zinc selenide ZnSe2 (Pnnm), arsenic atom occupying a selenium lattice site (AsSe) by ML-r2SCAN with HSE06 band edges (remark: further charges may be stable) -> (0/-) acceptor level below the conduction band 1.2 eV
K2PrBr5 (Pnma), Pr on Br's site by ML-r2SCAN+rVV10 with HSE06 band edges (remark: further charges may be stable; 4f levels left out) -> (0/-) acceptor level below the conduction band 0.9 eV